compound; symmetry; system; method; remark; result
K3Cr3Se2S4; P21; -; ML-r2SCAN and HSE06; -; infrared intensity I_IR of the strongest IR-active phonon 488 km/mol
triclinic C₁₂H₄₀Al₂Sc₃N₈S₈; P1̄, no. 2; -; ML-r2SCAN+rVV10; -; K/μ 2.09
orthorhombic AuIr₃Co₂Ga₃La₃; Immm, no. 71; -; ML-DFT (r2SCAN); -; smallest intraband plasma frequency 1.97 eV
rhombohedral ScAgO₂; R3̄m, no. 166; -; ML-DD-r2SCANH with spin-orbit coupling; -; DD-r2SCANH minimum direct gap minus fundamental gap 0.681 eV
orthorhombic ScFeSe₃; Pnna, no. 52; -; ML-r2SCAN+rVV10 shifted to the HSE06 gap; -; η_max of an ideal 0.5 μm thick solar cell (direct transitions only) 25.3 %
tetragonal ordered BaSe₀.₈S₀.₂; I4/mmm, no. 139; -; ML-r2SCAN+rVV10 shifted to the HSE06 gap; -; direct absorption edge (α = 1 μm⁻¹) 3.00 eV
Fe4CAg2As; P-3m1; -; ML-DFT (r2SCAN); -; L* 76.6
LaTaIr2Al; I-4m2; -; ML-DFT (r2SCAN); -; net spin moment 0.000 Bohr magnetons per atom
BaYSc; P3m1; -; ML-DFT (r2SCAN); -; smallest intraband plasma frequency 1.33 eV
tetragonal AuMnPdFe; P4mm, no. 99; -; ML-DFT (r2SCAN); -; reflectivity (550 nm) 53.6 %
monoclinic ordered GeTe₀.₅S₀.₅; P2₁/m, no. 11; vacant Ge site, in the growth environment that most promotes this defect; ML-r2SCAN+rVV10 with HSE06 band edges; further charges may be stable; formation energy at the VBM for charge state +2 1.43 eV
rhombohedral Zr₆CMg₂; R3̄m, no. 166; -; ML-DFT (r2SCAN); -; C33 163 GPa
monoclinic Os₄Mn₄O₁₁; Pm, no. 6; -; ML-DFT (r2SCAN); -; transport spin polarization P_t -4 %
orthorhombic Mg₅CaSr₆; Cmmm, no. 65; -; ML-DFT (r2SCAN); -; product of bulk resistivity and mean free path (ρ_0λ) along the optimal axis 21.0 ×10⁻¹⁶ Ω m²
Ga₀.₃₇₅Al₀.₆₂₅N–In₀.₁₈₇₅Al₀.₁₈₇₅Ga₀.₆₂₅N heterointerface, pseudomorphic on GaN(101̄0); -; -; ML-HSE06 with spin–orbit coupling; -; predicted energy gap of Al₀.₆₂₅Ga₀.₃₇₅N 4.08 eV
Pb2MnO3; P3m1; -; ML-r2SCAN+U; -; maximum longitudinal phonon frequency at the Gamma point 614 cm⁻¹
trigonal Bi₂KRb₂F₉; P321, no. 150; -; ML-r2SCAN+rVV10; -; energy separation to the next conduction band 0.12 eV
trigonal lanthanum fluoride; -; -; ML-hybrid DFT (HSE06); -; RI 1.626
orthorhombic Pd₅LaP₂; Immm, no. 71; -; ML-DFT (r2SCAN); -; DOS at the Fermi level 0.569 per eV per atom
tetragonal Fe₄CaSrO₇; I4₁/a, no. 88; -; ML-r2SCAN+U; -; average volume per atom 12.8 A^3/atom
monoclinic VS₂H; Pc, no. 7; -; ML-r2SCAN with spin–orbit coupling; -; conduction-band spin-splitting coefficient α 0.1116 eV Å
amorphous La56Al44 oxynitride with 33% N; -; -; ML-r2SCAN+rVV10; a learned potential made the glass; mean nearest-neighbour bond distance 2.282 Å
trigonal Ti₂KSbO₆; P3̄, no. 147; -; ML-DFT (r2SCAN); -; maximum longitudinal phonon frequency at the Gamma point 867 cm⁻¹
monoclinic MoGaCaN₃; C2, no. 5; -; ML-DFT (r2SCAN); -; hole-polaron binding energy E_b 59 meV